formula	space group	functional	result
tetragonal Sc$_{2}$Nb$_{6}$Co$_{5}$Ni$_{3}$Te$_{4}$	I4mm	ML-r²SCAN	absorptive part of the interband relative permittivity at 1.25 eV 22.5
orthorhombic Mg$_{2}$RuB$_{6}$ (magnesium ruthenium boride)	Pbam	ML-r²SCAN	largest magnetic moment from the spin density integrated over an atomic sphere 0.33 μB